Machine-learning estimates (not simulated directly):

At the ML-r²SCAN+rVV10 level, Mg9Tb4Te12Se3 (space group Cc) (at T = 300 K) shows a lattice thermal conductivity (c) of 1.35 W/(m K).

At the ML-r²SCAN+rVV10 level, K8Cs3SbTe4 (space group I4/m) (at T = 300 K) shows a lattice thermal conductivity (c) of 0.54 W/(m K).

According to ML-r²SCAN, Al2Sr3Ba3B2Br3N7 (space group P-1) (at T = 300 K) has a lattice thermal conductivity (c) of 1.02 W/(m K).

According to ML-r²SCAN+rVV10, Sb2Te3 (space group C2/m) (at 300 K) has a lattice thermal conductivity (c) of 0.79 W/(m K).

According to ML-r²SCAN+rVV10, CsBiHgTe3 (space group Cmcm) (at 300 K) has a lattice thermal conductivity (c) of 0.56 W/(m K).

At the ML-r²SCAN+rVV10 level, VGeCl4 (space group Pnna) (at T = 300 K) shows a lattice thermal conductivity (c) of 0.74 W/(m K).

At the ML-r²SCAN+rVV10 level, Rb3FrS2 (space group P-4m2) (at T = 300 K) shows a lattice thermal conductivity (c) of 1.14 W/(m K).

At the ML-r²SCAN+U level, CrK3Cl6 (space group P-31c) (at T = 300 K) shows a lattice thermal conductivity (c) of 0.71 W/(m K).